These calculated values have been blurred a little, so none is exact

Crystal & Symmetry & Case & Theory & Remark & Transition level above valence band (+1/-1) [eV] \\
\hline
monoclinic hafnium oxide & P2$_1$/c & Sr–Li defect pair (Sr$_\text{Hf}$–Li$_\text{i}$) & approximate HSE06 & the host may rearrange around Sr_Hf–Li_i(+1) & 1.26 \\